## BiGa2Al(BO3)4 (C2, no. 5), V_O⁰ defect, O-rich
ML-r²SCAN results
E_form: 5.78 eV

## Ca4SbAsO (I4mm), at 300 K
ML-r2SCAN+rVV10 results
monoisotopic lattice thermal conductivity: 3.4 W/m·K

## V2WS6 (C2/m), (001) surface
ML-RPBE results
DFT-RPBE adsorption energy E_ads of N: 1.83 eV

## β-Al0.5In0.25Ga1.25O3/β-AlGa0.5In0.5O3 heterojunction (substrate: β-Al0.5Ga1.5O3(010))
an ML model of a dielectric-dependent hybrid + spin-orbit coupling results
remark: this method failed a lab check
valence band lineup (β-Al0.5In0.25Ga1.25O3 measured from β-AlIn0.5Ga0.5O3): 0.13 eV

## Nowotny–Juza LiZnP(110)/cubic La2O3(110) junction
ML-r2SCAN+rVV10 with HSE06 band edges results
valence band lineup (LiZnP measured from La2O3): 2.98 eV

## Cs3Nd12Se4IO15 (Pmm2, no. 25)
ML-DD-r2SCANH with spin-orbit coupling results
remark: 4f levels left out
estimated Eg: 3.81 eV

## Sn5GeTe7 (C2/m, no. 12)
ML-r2SCAN+rVV10 results
shear modulus μ: 16.6 GPa

## hexagonal Ho(0001) covered by rhombohedral Sb2Te3(0001)
ML-r2SCAN+rVV10 results
remark: this method failed a lab check
work of separation: 2.15 J/m²

## amorphous Si79Y15Al6 oxynitride with 23% N
ML-HSE06 results
remark: a learned potential made the glass
estimated Eg (with band tails): 4.75 eV

## Cs2La5Al3As4Te6 (R-3m, no. 166)
ML-r²SCAN results
estimated Eg: 0.00 eV

## Tl4Ru4O13 (F-43m, no. 216), V_O⁰ defect, O-rich
ML-r²SCAN results
E_form: 0.64 eV

## Ti2Nb3Ga3 (P63/mcm), (11-20) surface
ML-r²SCAN results
vacuum work function: 4.48 eV

## MgPd (Pm-3m, no. 221)
ML-r²SCAN results
heat of formation: -0.71 eV atom⁻¹

## BaAgP (P6_3/mmc, no. 194)
ML-r2SCAN+rVV10 results
heat of formation: -0.91 eV atom⁻¹

## CaHo2CoO5 (Pnma)
ML-r2SCAN+U results
electron band mass: 8.2 m0

## KAsP2O7 (P2, no. 3)
ML-r²SCAN results
incompressibility: 25.3 GPa

## KCu2SbSe4 (I-42m)
ML-DD-r2SCANH with spin-orbit coupling results
estimated Eg: 0.96 eV

## P63/mmc Nb2GaC(0001) on Pnnm FeP2(101)
ML-r2SCAN+rVV10 with HSE06 band edges results
remark: this method failed a lab check
n-type Schottky barrier: 0.68 eV

## AgSbO2(OH)2 (P-1)
ML-r²SCAN results
electron band mass: 0.40 m0

## trigonal AgScSe2(10-12) covered by hexagonal NbSe2(0001)
ML-r2SCAN+rVV10 results
remark: this method failed a lab check
work of separation: 0.44 J/m²

## KTaO3/Sr0.5Ba0.5TiO3 heterojunction (substrate: SrTiO3(001))
an ML model of a dielectric-dependent hybrid + spin-orbit coupling results
remark: this method failed a lab check
conduction band lineup (Ba0.5Sr0.5TiO3 measured from KTaO3): -0.03 eV

## V4W2Ge3C3 (C2/c, no. 15)
ML-r²SCAN results
Drude plasma frequency: 3.72 eV

## CuSe (P63mc), (21-30) surface
ML-r2SCAN+rVV10 results
surface energy per unit area: 0.54 J/m²

## LaTiN2 (P4/nmm, no. 129)
ML-HSE06 results
estimated Eg: 0.00 eV

## K14Bi2Se7O24 (P-1)
ML-r²SCAN results
mh*: 17.4 m0

## amorphous Si96Sc4 oxynitride with 15% N
ML-HSE06 results
remark: a learned potential made the glass
estimated Eg (with band tails): 4.83 eV

## Hg3ZnTe4 (I-42m)
ML-r²SCAN results
mh*: 0.47 m0

## ThAlInPt3 (P-3m1), neutral Pt vacancy, Pt-rich
ML-r²SCAN results
E_form: 2.00 eV

## PuIn7(1 0 0) slab (Fm-3m, no. 225)
ML-GGA-PBEsol results
vacuum work function: 3.90 eV

## Bi0.5Y0.5ScO3/BiIn0.25Sc0.75O3 heterojunction (substrate: NdGaO3(001))
an ML model of a dielectric-dependent hybrid + spin-orbit coupling results
remark: this method failed a lab check
valence band lineup (Y0.5Bi0.5ScO3 measured from BiSc0.75In0.25O3): 0.07 eV

## AlGa4Sb5 (Cmc21), (310) surface
ML-r²SCAN results
surface energy per unit area: 0.54 J/m²

## Ni2GeO4(0 0 1) slab (P4_122, no. 91)
ML-r²SCAN results
surface energy per unit area: 1.52 J/m²